Estimated by a model fitted to DFT

Compound & Case & Theory & Remark & 0/-1 level, VBM-referenced [eV] \\
\hline
β-Ga2O3 & nearest-neighbour pair of one Li atom in place of a host Ga atom and Cl occupying one O site & surrogate HSE06 & shallow levels aren't counted & 1.33 \\